Estimated by a model fitted to DFT

R3̄m PtCoO₂(0001)/P6₃/mmc MnAs(101̄1) was studied in ML-estimated r²SCAN+rVV10, where its work of separation equals 4.22 J/m². Within ML-estimated r²SCAN+rVV10, Pm-3m PrCd(111) on Fm-3m Al(111) is found to have a work of separation of 1.97 J/m².